ML-r2SCAN with HSE06 band edges gives Ho replacing Ag in tetragonal silver aluminum oxide (No. 122) (in the growth regime where the defect forms most readily) (remark: further charges may be stable) a defect formation energy E^f for a mid-gap Fermi level of 2.08 eV.
ML-r2SCAN+rVV10 gives the ordered InSe0.5S2.5 (201) surface (Pnma) a surface energy per unit area of 0.33 J m⁻².
ML-HSE gives the KLiSn2Te3 (10-10) surface (P63/mmc) (from the bulk band edges) an IP of 4.02 eV.
ML-r²SCAN predicts that a ZrGe contact to GaN (10-10) has an interface energy E_int of 0.85 J m⁻².
ML-r2SCAN with HSE06's shift gives glassy Hf13.9Si13.1Ba9.5O63.5 (remark: a learned potential made the glass; this method failed a lab check) a predicted Tauc bandgap E_g of 5.91 eV.
ML-r²SCAN gives the AgAu7Co2 (110) surface (I4/mmm) a surface energy per unit area of 1.00 J m⁻².
ML-HSE predicts that Nd3GdY4O10F4 (Cc) (remark: 4f levels left out) has a predicted bandgap of 6.01 eV.
ML-HSE gives Ag5CrF8 (Pnnm) a predicted bandgap of 2.44 eV.
ML-r2SCAN+rVV10 gives the interchange of one Rb atom and one Sn atom in Rb2ZnSnTe4 (I-42m) (charge: 0) an energy cost of swapping two nearby atoms of 3.45 eV.
ML-r2SCAN with HSE06 band edges gives a CuAl contact to α-Ga2O3 (11-20) (remark: this method failed a lab check) a Φ_Bn of 0.11 eV.
ML-r²SCAN predicts that HfPdIn (P-62c) has an ω_p of 1.71 eV.
ML-HSE06 with spin-orbit coupling gives CsBiHgTe3 (Cmcm) a predicted bandgap of 0.47 eV.